Rough figures, taken from calculations and perturbed at random.

With exchange and correlation described by approximate DFT-HSE06, the E_bind (neutral defects, isolated defects minus complex) for Fe on Ga's site next to In on Ga's site in wurtzite GaN (P63mc) is about 0.30 eV.
Approximate DFT-HSE06 puts the E_bind (neutral defects, isolated defects minus complex) for the F_{O}–Cu_{Zn} complex in zinc(II) oxide at about 0.5 eV.
Estimated E_bind (neutral defects, isolated defects minus complex) for the O_{i}–Si_{Hf} complex in monoclinic HZO (Pc, ordered alloy) (approximate DFT-HSE06): 1.04 eV.
Checked the approximate DFT-HSE06 E_bind (neutral defects, isolated defects minus complex) for the O_{i}–P_{C} complex in 4H-silicon carbide and got about -0.47 eV.
If approximate DFT-HSE06 is used for the Va_{O}–Va_{Al} complex in alpha-aluminum oxide (R-3c) (remark: v_Al can rearrange into a lower defect), the resulting E_bind (neutral defects, isolated defects minus complex) is about 7.91 eV.
This section concerns the O_{i}–C_{Si} complex in zinc-blende SiGe (ordered alloy) (remark: C_Si–O_i(0) can rearrange into a lower defect; C_Si(0) can rearrange into a lower defect), whose E_bind (neutral defects, isolated defects minus complex) in approximate DFT-HSE06 is 0.58 eV.
Result for S on C's site next to interstitial O in 4H-SiC (P63mc), approximate DFT-HSE06 level, E_bind (neutral defects, isolated defects minus complex): about 2.5 eV.
For the O_{N}–B_{Si} complex in sinoite (disilicon dinitride oxide), we find the approximate DFT-HSE06 E_bind (neutral defects, isolated defects minus complex) to be about 5.12 eV.
The value we adopt for the approximate DFT-HSE06 E_bind (neutral defects, isolated defects minus complex) of Zn on Cu's site next to a vacancy of O in Cu2O (Pn-3m) is about -0.1 eV.
We consider the S_{O}–Mg_{Hf} complex in baddeleyite-type hafnia, for which the approximate DFT-HSE06 E_bind (neutral defects, isolated defects minus complex) is about 3.61 eV.
Next is the H_{i}–Hf_{Al} complex in theta-aluminum oxide, where approximate DFT-HSE06 puts the E_bind (neutral defects, isolated defects minus complex) at 3.5 eV.
Result for the Zn_{Al}–O_{N} complex in aluminum nitride, approximate DFT-HSE06 level, E_bind (neutral defects, isolated defects minus complex): about 5.61 eV.
Evaluating the E_bind (neutral defects, isolated defects minus complex) for the P_{Si}–O_{C} complex in 3C-silicon carbide (F-43m) with approximate DFT-HSE06 gives about 1.29 eV.
According to approximate DFT-HSE06, the E_bind (neutral defects, isolated defects minus complex) for the N_{O}–Ga_{Al} complex in theta-aluminum oxide equals about -0.02 eV.
The entry for the Va_{O}–N_{O} complex in monoclinic hafnia (P2_1/c) records the approximate DFT-HSE06 E_bind (neutral defects, isolated defects minus complex) as about 3.22 eV.
